Estimates for ideal, clean interfaces

{"compound": "Zr5Ge3(10-10)/Ru(10-10)", "method": "ML-predicted r²SCAN+rVV10", "work of separation [J/m²]": 4.8}